Rough figures, taken from calculations and perturbed at random

formula  space group  case  theory  remark  result
4H-carborundum  -  Cl<sub>C</sub>–Al<sub>Si</sub> pair  approximate HSE06  -  binding energy of the complex (energy cost of separating the pair) for (Al<sub>Si</sub>-Cl<sub>C</sub>)<sup>0</sup> formed from Al<sub>Si</sub><sup>-1</sup> + Cl<sub>C</sub><sup>+1</sup> 1.65 eV
theta-aluminium oxide  -  Vac<sub>Al</sub>–N<sub>O</sub> pair  approximate HSE06  N_O–v_Al can rearrange into a lower defect  binding energy of the complex (energy cost of separating the pair) for (N<sub>O</sub>-Vac<sub>Al</sub>)<sup>-2</sup> formed from N<sub>O</sub><sup>0</sup> + Vac<sub>Al</sub><sup>-2</sup> 1.03 eV
monoclinic hafnium dioxide  -  Vac<sub>O</sub>–N<sub>O</sub> pair  approximate HSE06  -  binding energy of the complex (energy cost of separating the pair) for E<sub>F</sub> = E<sub>v</sub> + E<sub>g</sub>/2 1.03 eV
beta-gallia  -  Ge<sub>Ga</sub>–Ge<sub>Ga</sub> pair  approximate HSE06  -  binding energy of the complex (energy cost of separating the pair) for neutral defects 0.09 eV
aluminium nitride (AlN)  -  Si<sub>Al</sub>–Sc<sub>Al</sub> pair  approximate HSE06  -  binding energy of the complex (energy cost of separating the pair) for p-type limit, E<sub>F</sub> = E<sub>v</sub> -0.12 eV
monoclinic ZrO2  P21/c  Al on Zr's site next to interstitial H  approximate HSE06  -  binding energy of the complex (energy cost of separating the pair) for (Al<sub>Zr</sub>-H<sub>i</sub>)<sup>-2</sup> formed from Al<sub>Zr</sub><sup>-1</sup> + H<sub>i</sub><sup>-1</sup> -0.03 eV
diamond cubic Si  Fd-3m  interstitial H next to interstitial N  approximate HSE06  -  binding energy of the complex (energy cost of separating the pair) for p-type limit, E<sub>F</sub> = E<sub>v</sub> 1.3 eV